Values estimated by a neural network (not calculations):

We ran ML-r2SCAN on Y2C2Te [I41/amd] and found that its cohesive energy is 6.06 eV/atom. We ran ML-r2SCAN on Mo3Ge2 [P4/mbm] and found that its cohesive energy is 4.90 eV/atom.